Neural-network predictions for materials that may not exist (not first-principles results).

With ML-r2SCAN+rVV10, we obtain for the Pd(111)/B-terminated MgB$_{2}$(0001) interface (remark: this method failed a lab check) an angle of contact of 0 deg.
With ML-r2SCAN+rVV10, we obtain for the Cr(110)/B-terminated ReB$_{2}$(0001) interface (remark: this method failed a lab check) an angle of contact of 69 deg.
With ML-r2SCAN+rVV10, we obtain for the Mo(110)/PtSi(011) interface (remark: this method failed a lab check) an angle of contact of 83 deg.
Calculations on Mo(110) on NaCl(110) (rock salt structure) with ML-r2SCAN+rVV10 (remark: this method failed a lab check) yield an angle of contact of 143 deg.
With ML-r2SCAN+rVV10, we obtain for the Ti(0001)/TiO2-terminated SrTiO$_{3}$(001) interface (remark: this method failed a lab check) an angle of contact of 71 deg.
With ML-r2SCAN+rVV10, we obtain for TiN(001) on MgWO4(−111) (wolframite structure) (remark: this method failed a lab check) an angle of contact of 115 deg.
Calculations on the CuAu(101)/Ti-terminated Ti$_{2}$AlN(0001) interface with ML-r2SCAN+rVV10 (remark: this method failed a lab check) yield an angle of contact of 0 deg.
Calculations on the Pd(001)/NbC(110) interface with ML-r2SCAN+rVV10 (remark: this method failed a lab check) yield an angle of contact of 8 deg.
With ML-r2SCAN+rVV10, we obtain for the Ta(110)/V-terminated V$_{3}$Si(111) interface (remark: this method failed a lab check) an angle of contact of 54 deg.
With ML-r2SCAN+rVV10, we obtain for Pt(111) on LaAlO3(11−20) (rhombohedral perovskite structure) (remark: this method failed a lab check) an angle of contact of 111 deg.
Calculations on the Pd(001)/Ta-terminated Ta$_{2}$N(10−11) interface with ML-r2SCAN+rVV10 (remark: this method failed a lab check) yield an angle of contact of 0 deg.
With ML-r2SCAN+rVV10, we obtain for the Os(0001)/LiGaO$_{2}$(010) interface (remark: this method failed a lab check) an angle of contact of 123 deg.
Calculations on the Pt(001)/Si-terminated Ti$_{3}$SiC$_{2}$(0001) interface with ML-r2SCAN+rVV10 (remark: this method failed a lab check) yield an angle of contact of 4 deg.
With ML-r2SCAN+rVV10, we obtain for the Pd(111)/C49-type TiSi$_{2}$(001) interface (remark: this method failed a lab check) an angle of contact of 0 deg.
Calculations on Fe(110) on YF3(010) (β-YF3 structure) with ML-r2SCAN+rVV10 (remark: this method failed a lab check) yield an angle of contact of 143 deg.
Calculations on the Cu(001)/LaGaO$_{3}$(120) interface with ML-r2SCAN+rVV10 (remark: this method failed a lab check) yield an angle of contact of 114 deg.